ML-r2SCAN+U gives TiFeB2O6 [C2/c] an incompressibility of 190 GPa.
ML-r2SCAN+rVV10 gives Ca2Ho3Se6 [C2/m] an incompressibility of 57 GPa.